Output of a DFT surrogate (not simulated directly)

Calculations on YbCoF6 (No. 148) with ML-DFT-r2SCAN yield a me* of 41 mₑ.
With ML-r²SCAN+rVV10, we obtain for (OF2)(PF5) (No. 1) a me* of 13.3 mₑ.
Calculations on Mn(SnO3)2 (No. 215) with ML-r²SCAN+U yield a me* of 1.10 mₑ.
With ML-r²SCAN+U, we obtain for LiMn(HPO4)2 (No. 18) a me* of 3.7 mₑ.